YBiO$_3$ (space group Pnma), oxygen-site chlorine (Cl$_{\mathrm{O}}$) by ML-r2SCAN with HSE06 band edges (remark: further charges may be stable) → E(0/1-) - E$_{VBM}$ 3.02 eV
Ba$_2$GeSiP$_4$ (space group Cmc2$_1$), barium-site potassium (K$_{\mathrm{Ba}}$) by ML-r2SCAN with HSE06 band edges (remark: further charges may be stable) → E(0/1-) - E$_{VBM}$ 0.08 eV
SiS$_2$ (space group P2$_1$/c), sulfur-site fluorine (F$_{\mathrm{S}}$) by ML-r2SCAN+rVV10 with HSE06 band edges (remark: further charges may be stable) → E(0/1-) - E$_{VBM}$ 2.69 eV
Zn2TeSe (space group Cm), Co on Zn's site by ML-DD-RSH-CAM (remark: further charges may be stable) → E(0/1-) - E$_{VBM}$ 2.05 eV
CaGeO$_3$ (space group P-1), germanium-site aluminum (Al$_{\mathrm{Ge}}$) by ML-r2SCAN with HSE06 band edges (remark: further charges may be stable) → E(0/1-) - E$_{VBM}$ 1.43 eV
DyNiSb (space group F-43m), Ni on Dy's site by ML-r2SCAN with HSE06 band edges (remark: further charges may be stable; 4f levels left out) → E(0/1-) - E$_{VBM}$ 0.13 eV
C6H5ClN2O (space group P21/c), Zn on Cl's site by ML-r2SCAN with HSE06 band edges (remark: further charges may be stable) → E(0/1-) - E$_{VBM}$ 2.97 eV
Mg$_2$VN$_3$ (space group Cmc2$_1$), nitrogen-site carbon (C$_{\mathrm{N}}$) by ML-r2SCAN with HSE06 band edges (remark: further charges may be stable) → E(0/1-) - E$_{VBM}$ 1.37 eV
Sr$_3$GeO (space group Pnma), germanium-site gallium (Ga$_{\mathrm{Ge}}$) by ML-r2SCAN+rVV10 with HSE06 band edges (remark: further charges may be stable) → E(0/1-) - E$_{VBM}$ 0.24 eV
BiScTe$_3$ (space group R3m), bismuth-site niobium (Nb$_{\mathrm{Bi}}$) by ML-DFT-HSE06 (remark: further charges may be stable) → E(0/1-) - E$_{VBM}$ 0.79 eV
Li2GeO3 (space group Cmc21), In on Ge's site by ML-DFT-HSE06 (remark: further charges may be stable) → E(0/1-) - E$_{VBM}$ 1.90 eV
Si$_3$P$_4$ (space group P-43m), silicon-site iron (Fe$_{\mathrm{Si}}$) by ML-DD-RSH-CAM (remark: further charges may be stable) → E(0/1-) - E$_{VBM}$ 0.48 eV
Hf7ZrO16 (space group P-1), V on Hf's site by ML-r2SCAN with HSE06 band edges (remark: further charges may be stable) → E(0/1-) - E$_{VBM}$ 2.73 eV
MgZnSi$_2$P$_4$ (space group I-4), phosphorus vacancy (V$_{\mathrm{P}}$) by ML-DD-RSH-CAM (remark: further charges may be stable) → E(0/1-) - E$_{VBM}$ 1.39 eV
Nd$_2$CrO$_6$ (space group Pmn2$_1$), oxygen self-interstitial (O$_{\mathrm{i}}$) by ML-r2SCAN with HSE06 band edges (remark: further charges may be stable; 4f levels left out) → E(0/1-) - E$_{VBM}$ 2.14 eV
SiMnSe (space group P21), Si vacancy by ML-r2SCAN with HSE06 band edges (remark: further charges may be stable) → E(0/1-) - E$_{VBM}$ 0.69 eV